1. Ba6PtHf5O18 (#166): ML-hybrid DFT (HSE06) estimated Eg 4.36 eV
2. Cd2Hg2Te3Se (#5): ML-GW (G0W0 from r²SCAN) estimated Eg 0.69 eV
3. Rb3Mg26Sb21 (#160): ML-G0W0 with spin-orbit coupling estimated Eg 0.92 eV
4. TiCo3Au2S6 (#164): ML-hybrid DFT (HSE06) estimated Eg 0.30 eV
5. AlNb3O9 (#188): ML-hybrid DFT (HSE06) estimated Eg 5.29 eV
6. Cs4Al3GaCl16 (P4/mmm): ML-hybrid DFT (HSE06) estimated Eg 4.68 eV
7. C8H18N2O9 (#13): ML-hybrid DFT (HSE06) estimated Eg 6.52 eV
8. KYCo4O8 (#33): ML-hybrid DFT (HSE06) estimated Eg 3.11 eV
9. SrO2·8H2O (#13): ML-QSGW estimated Eg 9.95 eV
10. NiIrSbO6 (P42nm): ML-hybrid DFT (HSE06) estimated Eg 1.70 eV
11. ZnInGaTe2Se2 (#5): ML-hybrid DFT (HSE06) estimated Eg 1.78 eV
12. NaGaP2S6 (#43): ML-hybrid DFT (HSE06) estimated Eg 3.36 eV
13. C24H20I8N2 (#2): ML-hybrid DFT (HSE06) estimated Eg 1.78 eV
14. Y3Cu9Hg3ZrS13 (R3): ML-hybrid DFT (HSE06) estimated Eg 1.72 eV
15. Sn4AlS6 (#9): ML-hybrid DFT (HSE06) estimated Eg 0.22 eV
16. La31MgO32Se8S16 (#35): ML-hybrid DFT (HSE06) estimated Eg 1.50 eV
17. ammonium hexachloroplatinate(IV) ((NH4)2PtCl6) (#12): ML-hybrid DFT (HSE06) estimated Eg 2.95 eV
18. CH3Cl3Sn (#62): ML-hybrid DFT (HSE06) estimated Eg 4.97 eV
19. Sc8C3S4F (#53): ML-hybrid DFT (HSE06) estimated Eg 0.00 eV
20. Ti4Al5Fe4Si9 (#15): ML-hybrid DFT (HSE06) estimated Eg 0.00 eV
21. C4H6N2OS (#19): ML-hybrid DFT (HSE06) estimated Eg 4.82 eV
22. KVTeO6 (#149): ML-hybrid DFT (HSE06) estimated Eg 3.00 eV
23. PtSn3Se4S4 (#164): an ML model of an optimally tuned hybrid with spin-orbit coupling estimated Eg 1.37 eV
24. Li2MgHfNb2W3O18 (#1): ML-hybrid DFT (HSE06) estimated Eg 4.38 eV